Machine-learning estimates, not calculations

In on Al's site next to Zr on Al's site in α-Al2O3 (R-3c) was studied in ML-HSE06, where its energy gain upon In_Al(-1) + Zr_Al(-1) → In_Al–Zr_Al(-2) equals 1.2 eV. Within estimated HSE06, the Be_Sn-V_Sn pair in rutile SnO2 (P42/mnm) is found to have a neutral-state association energy of 1.96 eV. Ca on Al's site next to Nb on Al's site in w-AlN was studied in ML-estimated HSE06, where its fixed-charge binding energy for Ca_Al(0) + Nb_Al(+2) → Ca_Al–Nb_Al(+2) equals 0.41 eV. Within surrogate HSE06, Zr substituting for Ga beside substitutional Ti on the Ga sublattice in zinc-blende GaP (F-43m) is found to have an energy released by the reaction Ti_Ga(0) + Zr_Ga(0) → Ti_Ga–Zr_Ga(0) of 0.53 eV. Within surrogate HSE06, C on Ga's site next to W on Ga's site in wurtzite GaN is found to have a charge-neutral pair binding energy of 1.04 eV. Fe on Ga's site next to Re on In's site in CuAu-I ordered InGaAs2 (an ordered alloy) was studied in ML-HSE06, where its binding energy (attraction positive) for Fe_Ga(0) + Re_In(+1) → Fe_Ga–Re_In(+1) equals 0.4 eV. Within ML-estimated HSE06, the nearest-neighbour pair of Zn on the W sublattice and the Ga-on-W substitution in 2H-WSe2 is found to have a binding energy (positive if they attract) (Ga_W(-2) + Zn_W(-1) → Ga_W–Zn_W(-3)) of -0.07 eV. The nearest-neighbour pair of Si occupying one N site and a single In atom replacing Si in beta-Si3N4 was studied in ML-predicted HSE06, where its energy gain upon In_Si(-1) + Si_N(-1) → In_Si–Si_N(-2) equals -0.49 eV. Within estimated HSE06, a complex of an As atom occupying a Ge site and C at an O site in alpha-quartz GeO2 (P3121) is found to have a E_B (neutral) of 2.93 eV. An interstitial O atom directly beside the As_In substitutional defect in InGaZnO4 (P2/m) (an ordered alloy) was studied in ML-estimated HSE06, where its binding energy of the pair in charge state +2 equals 0.21 eV. The Fe_La-C_i complex in hexagonal La2O3 was studied in estimated HSE06, where its binding energy (positive if they attract) (Fe_La(-1) + C_i(+2) → Fe_La–C_i(+1)) equals 2.17 eV. Within surrogate HSE06, the As_Si-C_i pair in α-quartz SiO2 (P3221) is found to have a fixed-charge binding energy for As_Si(+1) + C_i(+1) → As_Si–C_i(+2) of -0.76 eV. The Zn_Si-Na_i pair in diamond cubic Si was studied in estimated HSE06, where its binding energy for Zn_Si(-2) + Na_i(+1) → Zn_Si–Na_i(-1) equals 1.12 eV. Te on O's site next to interstitial Cu in monoclinic HfO2 was studied in ML-predicted HSE06, where its binding energy of the complex formed via Te_O(0) + Cu_i(+1) → Te_O–Cu_i(+1) equals 0.76 eV. Within ML-predicted HSE06, a complex of Al on the Ca sublattice and a vacancy left by a missing Ca atom at nearest-neighbour separation in fluorite CaF2 is found to have an energy gain upon Al_Ca(+1) + v_Ca(0) → Al_Ca–v_Ca(+1) of 0.57 eV. An I_S substitution next to an extra, interstitial Be atom in molybdenite (MoS2) (P63/mmc) was studied in surrogate HSE06, where its binding energy when E_F lies at the valence band's top equals -0.93 eV. Within surrogate HSE06, a complex of Be on the Ga sublattice and Lu substituting for Ga at nearest-neighbour separation in GaSb-I is found to have a binding energy for all-neutral constituents of 0.1 eV. Within ML-estimated HSE06, Mg in place of one Hf atom paired with a Ti_Zr substitution in Hf0.5Zr0.5O2 in hafnia's polar orthorhombic form, with Hf and Zr in alternate (001) planes is found to have a binding energy in the neutral charge state of 0.4 eV. Zn on the Si site complexed with vanadium in an interstitial position in 4H-silicon carbide was studied in ML-predicted HSE06, where its E_bind (positive = bound) for (Zn_{Si}–vanadium_{i}) (q = +2) formed from Zn_{Si} (q = -1) + vanadium_{i} (q = +3) equals 2.66 eV. Within ML-predicted HSE06, the 1NN complex of a vacant In site with Zn on the In sublattice in bixbyite In2O3 (Ia-3) is found to have an energy gain upon Zn_In(0) + v_In(+1) → Zn_In–v_In(+1) of 1.48 eV. The Hf_Zn-Hf_Zn pair in zinc-blende ZnS was studied in ML-predicted HSE06, where its binding energy with the Fermi level at the conduction band's bottom equals 0.65 eV. Within estimated HSE06, the first-neighbour pair formed by an extra N atom between lattice sites and a single N interstitial in wurtzite ZnO (P63mc) is found to have an energy gain upon N_i(0) + N_i(+1) → N_i–N_i(+1) of 1.95 eV. Within ML-estimated HSE06, the first-neighbour pair formed by S at a site normally held by O and the Sc-on-Ti substitution in anatase TiO2 (I41/amd) is found to have a binding energy of the complex formed via S_O(+8) + Sc_Ti(-1) → S_O–Sc_Ti(+7) of 1 eV. F on Se's site next to interstitial Co in zinc-blende ZnSe (F-43m) was studied in ML-predicted HSE06, where its binding energy at E_F = mid-gap equals -0.05 eV.